Machine-learning estimates, not calculations

We ran surrogate r2SCAN+rVV10 on P-3m1 Pr2O3(0001) on I-42d CuInS2(110) and found that its work of separation W_sep is 0.89 J/m².
We ran surrogate r2SCAN+rVV10 on cubic YH2(110) grown on rhombohedral LaAlO3(10-14) (remark: this method failed a lab check: work of separation) and found that its work of separation W_sep is 1.6 J/m².